Machine-learning estimates, not calculations

ML-r2SCAN+rVV10 gives the Ga2O3 (0001) [R-3c]/Mg4Nb2O9 (0001) [P-3c1] interface a work of interfacial separation of 2.2 J m⁻².